Machine-learning estimates, not calculations

{"compound": "baddeleyite-type HfO2", "system": "C on O's site next to Re on Hf's site", "method": "ML-estimated HSE06", "energy released by the reaction C_O(-1) + Re_Hf(+1) → C_O–Re_Hf(0) [eV]": 2.3}